Estimates from a network trained on simulations.

Calculations on Cd11Ge10 in I4/mmm, #139 with ML-r²SCAN yield a phonon free energy at 100 K of 10.6 meV per atom. With ML-r2SCAN with HSE06 band edges, we obtain for a vacancy on the phosphorus sublattice in GeMg2P4Si in I-4, #82 (remark: further charges may be stable) a donor level (+1/0) below Ec of 1.15 eV. Calculations on Ca2Nb2O7 (calcium pyroniobate) in Fd-3m, #227 with ML-r²SCAN yield a frequency of the strongest IR mode of 183 cm-1. With ML-r2SCAN+rVV10, we obtain for O3SZr2 in P4/nmm, #129 an elastic modulus (E) of 257 GPa. Calculations on MgAu5P2 in Immm with ML-r²SCAN yield a C_abs/V of a small sphere in water (700–1350 nm) of 6.71 μm²/μm³. With ML-r²SCAN, we obtain for AgSSe in R3m, #160 an Im ε_inter at ħω = 5 eV of 4.51. Calculations on Mg5NbNi15Sc6 in P-1, #2 with ML-r²SCAN yield a density of states at the Fermi level of 0.61 per eV per atom. Calculations on MgNTi3 in Pm-3m, #221 with ML-r²SCAN yield an elastic stiffness C11 of 252 GPa.